Rough figures, taken from calculations and perturbed at random.

Within approximate r2SCAN+rVV10 with HSE06 band edges, the Ec(SrFI) - Ec(BiTeCl) for a SrFI/BiTeCl van der Waals heterostructure comes to about 3.9 eV.
Entry for an YOI/MoTe2 van der Waals heterostructure: approximate r2SCAN+rVV10 with HSE06 band edges Ec(YOI) - Ec(MoTe2) = 1.2 eV.
For a WSe2/GeH van der Waals heterostructure, the Ec(WSe2) - Ec(GeH) expected from approximate r2SCAN+rVV10 with HSE06 band edges is about -0.26 eV.
Within the approximate r2SCAN+rVV10 with HSE06 band edges approximation, the Ec(InOBr) - Ec(ZrSeS) for an InOBr/ZrSeS van der Waals heterostructure takes the value 0.6 eV.
The approximate r2SCAN+rVV10 with HSE06 band edges value of the Ec(MoSeTe) - Ec(Mo0.5W0.5S2) for a MoSeTe/MoxW1−xS2 (x = 0.5) van der Waals heterostructure is about 0.5 eV.
According to approximate r2SCAN+rVV10 with HSE06 band edges, the Ec(GaSe) - Ec(MgAl2S4) for a GaSe/MgAl2S4 van der Waals heterostructure equals -0.28 eV.
